{"formula": "Pt23Ge6Mg4", "sg": "Amm2, No. 38", "xc": "ML-r2SCAN+rVV10", "E_f [eV/atom]": -0.50}
{"formula": "ordered Ca2.5Sr2.5Mg", "sg": "C2/m, No. 12", "xc": "ML-r²SCAN", "E_f [eV/atom]": 0.02}
{"formula": "Li3WN3", "sg": "R3m, No. 160", "xc": "ML-r²SCAN", "E_f [eV/atom]": -0.80}
{"formula": "ZrNbIn2", "sg": "Pmmn", "xc": "ML-r²SCAN", "E_f [eV/atom]": -0.25}
{"formula": "Ru7RhSi12", "sg": "P21212", "xc": "ML-r²SCAN", "E_f [eV/atom]": -0.60}
{"formula": "Mn24P7Ge", "sg": "Imm2, No. 44", "xc": "ML-r²SCAN", "E_f [eV/atom]": -0.34}
{"formula": "La2Co3Si5", "sg": "P4/mnc, No. 128", "xc": "ML-r²SCAN", "E_f [eV/atom]": -0.58}
{"formula": "SrP6O16", "sg": "Cm", "xc": "ML-r2SCAN+U", "E_f [eV/atom]": -2.42}
{"formula": "Ca11Ga9Ni4Sn", "sg": "P2/m, No. 10", "xc": "ML-r²SCAN", "E_f [eV/atom]": -0.46}
{"formula": "YInS3", "sg": "Pnma, No. 62", "xc": "ML-rev-vdW-DF2", "E_f [eV/atom]": -1.41}
{"formula": "TiIn2Ge", "sg": "P21/c", "xc": "ML-r²SCAN", "E_f [eV/atom]": -0.21}
{"formula": "Hf2ZnGe", "sg": "P2_1/m, No. 11", "xc": "ML-r²SCAN", "E_f [eV/atom]": -0.54}